Values estimated by a neural network for real and hypothetical materials (not calculations):

A neutral Zr vacancy in ZrAg4 (space group Pnma) (Zr-rich) was studied in ML-r²SCAN, where its formation energy equals 1.92 eV. Within ML-r²SCAN, a neutral N vacancy in Ta3N5 (space group Cmcm) (N-rich) is found to have a formation energy of 2.89 eV. Within ML-r²SCAN, Vac_Al⁰ in La₆AlGa₉Ge₂ (lanthanum aluminum gallium germanide) (space group Fmmm) (Al-rich) is found to have a formation energy of 1.61 eV. Within ML-r²SCAN, Va_V⁰ in V₃Te₄Se₂ (space group C2/m) (V-rich) is found to have a formation energy of 2.69 eV. A neutral Cr vacancy in SrNbCr2 (space group R-3m) (Cr-rich) was studied in ML-r²SCAN, where its formation energy equals 1.08 eV. A neutral S vacancy in SrSO4 (space group Pnma) (S-rich) was studied in ML-r²SCAN, where its formation energy equals 9.36 eV. Within ML-r²SCAN, Vac_Ba⁰ in Ba₃Ti₃O₆(GaO₃)₂ (space group I4̄c2) (Ba-rich) is found to have a formation energy of 9.22 eV. A neutral Sn vacancy in La2In6Sn (space group P-3m1) (Sn-rich) was studied in ML-r²SCAN, where its formation energy equals 0.62 eV. Within ML-r²SCAN, Vac_N⁰ in Pd₂Nb₅W₂N₆ (palladium niobium tungsten nitride) (space group R3m) (N-rich) is found to have a formation energy of 1.54 eV. Within ML-r²SCAN, Vac_Tm⁰ in Ho-Tm compound Ho₃Tm (space group P6̄m2) (Tm-rich) is found to have a formation energy of 2.11 eV. Vac_Te⁰ in Ca₈MnCu₇Te₁₂ (calcium manganese copper telluride) (space group R3̄m) (Te-rich) was studied in ML-r²SCAN, where its formation energy equals 3.00 eV. Within ML-r²SCAN+rVV10, Vac_Nb⁰ in Ba₂Zn₂Nb₂O (barium zinc niobium oxide) (space group P6₃/mmc) (Nb-rich) is found to have a formation energy of 2.02 eV. A neutral In vacancy in In4Sb3As (space group P-43m) (In-rich) was studied in ML-r²SCAN+rVV10, where its formation energy equals 2.67 eV. Within ML-r²SCAN, Vac_Sn⁰ in tin(IV) oxide (SnO₂) (space group I4̄m2) (Sn-rich) is found to have a formation energy of 10.44 eV. Within ML-r²SCAN, Vac_O⁰ in NaAg₃O₄ (sodium silver oxide) (space group P2₁/c) (O-rich) is found to have a formation energy of 1.05 eV. Within ML-r²SCAN, Vac_Ge⁰ in Ca₅Ge₂Si (space group I4/mcm) (Ge-rich) is found to have a formation energy of 2.49 eV.